Rough figures, taken from calculations and perturbed at random

Calculations on Si on Hf's site next to interstitial Cu in monoclinic HfO2 with approximate HSE06 (remark: some electrons of Si_Hf(-2) may be the host's own) yield a binding energy (positive if they attract) (Fermi level at the conduction band's bottom) of 0.55 eV.